Learned estimates of DFT results for materials that may not exist (not simulated directly).

Crystal, Space group, Theory, Remark, Result
orthorhombic Ni(BiF4)F, "Aea2, No. 41", ML-r2SCAN+U shifted to the HSE06 gap, -, direct absorption onset at α = 10 μm⁻¹ 6.23 eV
Al (100) [Fm-3m]/KI (100) [Fm-3m], -, ML-r2SCAN+rVV10 with HSE06 band edges, this method failed a lab check, φ_Bp 2.17 eV
monoclinic In3AsSe3, "Cm, No. 8", ML-r2SCAN+rVV10, -, specific isochoric heat capacity c_v at T = 298 K 0.255 kJ/(kg K)
triclinic I2O4Cl5, "P1, No. 1", ML-r2SCAN+rVV10 shifted to the HSE06 gap, -, direct absorption onset at α = 10 μm⁻¹ 2.69 eV
monoclinic Ca8Hf4Mg21Ga7, "Cm, No. 8", ML-r²SCAN, -, imaginary part of the interband dielectric function at 1.5 eV 29.6
tetragonal InTiCu, "P4/nmm, No. 129", ML-r²SCAN, -, energy of cohesion 3.79 eV per atom
triclinic C7H11NO8Sr, "P-1, No. 2", ML-r2SCAN and r2SCAN+rVV10, -, ionic dielectric constant 2.19
tetragonal Ca2SnB2, "P4/mbm, No. 127", ML-r²SCAN, -, tensile modulus 117 GPa